A Hg-site vacancy in rhombohedral Ba6Hg3Al4S12 in R3 was studied in ML-r2SCAN with HSE06 band edges (remark: further charges may be stable), where its transition level above valence band (0/-1) equals 0.8 eV.
Within ML-r2SCAN+rVV10 with HSE06 band edges, a Ga-site vacancy in orthorhombic InGa2N3 in Imm2 (remark: further charges may be stable) is found to have a transition level above valence band (0/-1) of 1.3 eV.
Within ML-r2SCAN+rVV10 with HSE06 band edges, Li on Be's site in Cd4BeSe5 in I-4 (remark: further charges may be stable) is found to have a transition level above valence band (0/-1) of 0.2 eV.
Ga incorporated on the Ge sublattice in krieselite (Al2GeO4F2) was studied in ML-hybrid DFT (HSE06) (remark: further charges may be stable), where its transition level above valence band (0/-1) equals 1.3 eV.
An Ag-site vacancy in orthorhombic Ag8TiSe6 in Pmn2_1 was studied in ML-hybrid DFT (HSE06) (remark: further charges may be stable), where its transition level above valence band (0/-1) equals 0.0 eV.
Mg incorporated on the La sublattice in orthorhombic LaScSe3 in Cmcm was studied in ML-hybrid DFT (HSE06) (remark: further charges may be stable), where its transition level above valence band (0/-1) equals 0.0 eV.
N incorporated on the O sublattice in trigonal BaSr2MgSi2O8 in P-3m1 was studied in ML-hybrid DFT (HSE06) (remark: further charges may be stable), where its transition level above valence band (0/-1) equals 2.4 eV.
Li on Ca's site in Ca2Ge in Pnma was studied in ML-r2SCAN with HSE06 band edges (remark: further charges may be stable), where its transition level above valence band (0/-1) equals 0.0 eV.
Within ML-DD-RSH-CAM, Cr incorporated on the As sublattice in orthorhombic SrAgAsO4 in Cmcm (remark: further charges may be stable) is found to have a transition level above valence band (0/-1) of 2.9 eV.
Within ML-r2SCAN+rVV10 with HSE06 band edges, a K-site vacancy in rhombohedral KDyTe2 in R-3m (remark: further charges may be stable; 4f levels left out) is found to have a transition level above valence band (0/-1) of 0.0 eV.
Li incorporated on the Ca sublattice in orthorhombic Ca2SiO4 (calcium orthosilicate) in Pnma was studied in ML-r2SCAN with HSE06 band edges (remark: further charges may be stable), where its transition level above valence band (0/-1) equals 1.7 eV.
Mg incorporated on the Lu sublattice in monoclinic LuY3O6 in C2 was studied in ML-r2SCAN with HSE06 band edges (remark: further charges may be stable), where its transition level above valence band (0/-1) equals 1.1 eV.
A H-site vacancy in α-uranyl dihydroxide was studied in ML-hybrid DFT (HSE06) (remark: further charges may be stable), where its transition level above valence band (0/-1) equals 1.5 eV.
Within ML-hybrid DFT (HSE06), N incorporated on the Se sublattice in monoclinic YScSe3 in C2/m (remark: further charges may be stable) is found to have a transition level above valence band (0/-1) of 0.0 eV.
Within ML-r2SCAN with HSE06 band edges, Te on I's site in AlI3 in R-3c (remark: further charges may be stable) is found to have a transition level above valence band (0/-1) of 1.3 eV.
Within ML-hybrid DFT (HSE06), C incorporated on the O sublattice in triclinic ZnGa3ON3 in P1 (remark: further charges may be stable) is found to have a transition level above valence band (0/-1) of 1.1 eV.
Zn on Sb's site in Na4SrSb2 in R-3m was studied in ML-r2SCAN with HSE06 band edges (remark: further charges may be stable), where its transition level above valence band (0/-1) equals 0.9 eV.
Ni incorporated on the Cd sublattice in monoclinic Ag2CdSiTeSe3 in Cm was studied in ML-hybrid DFT (HSE06) (remark: further charges may be stable), where its transition level above valence band (0/-1) equals 0.8 eV.
Within ML-r2SCAN with HSE06 band edges, Cl on S's site in BaNaSCl in Cmme (remark: further charges may be stable) is found to have a transition level above valence band (0/-1) of 3.8 eV.
Within ML-DD-RSH-CAM, interstitial H in orthorhombic HfSn3O8 in Pmn2_1 (remark: further charges may be stable) is found to have a transition level above valence band (0/-1) of 5.1 eV.
Within ML-r2SCAN with HSE06 band edges, Li incorporated on the Ca sublattice in orthorhombic CaGeO3 (calcium metagermanate) in Pnma (remark: further charges may be stable) is found to have a transition level above valence band (0/-1) of 1.0 eV.
A B self-interstitial in tetragonal sodium tetrahydridoborate in P4_2/nmc was studied in ML-DD-RSH-CAM (remark: further charges may be stable), where its transition level above valence band (0/-1) equals 7.6 eV.
Within ML-hybrid DFT (HSE06), Al incorporated on the O sublattice in triclinic RbZn2(HPO4)(PO4) in P-1 (remark: further charges may be stable) is found to have a transition level above valence band (0/-1) of 4.4 eV.
N incorporated on the O sublattice in monoclinic Bi6CaO7(VO4)2 in C2 was studied in ML-hybrid DFT (HSE06) (remark: further charges may be stable), where its transition level above valence band (0/-1) equals 1.1 eV.